Machine-learning estimates, not calculations

When Zr on Hf's site next to interstitial Mn in HfO2 [Pca21] is calculated with ML-predicted DFT-HSE06, the binding energy (> 0 is attractive) for Zr_Hf[0] + Mn_i[−2] → (Zr_Hf-Mn_i)[−2] is 0.27 eV.
We ran surrogate DFT-HSE06 on the Hf_Ga–C_N complex in GaN and found that its binding energy (> 0 is attractive) for Fermi energy at mid-gap is 0.5 eV.